Machine-learning estimates, not calculations

According to estimated HSE06, substitutional Nb on the Al sublattice beside Mo on the Al site in α-Al2O3 has a pair binding energy at total charge -3 of 1.03 eV.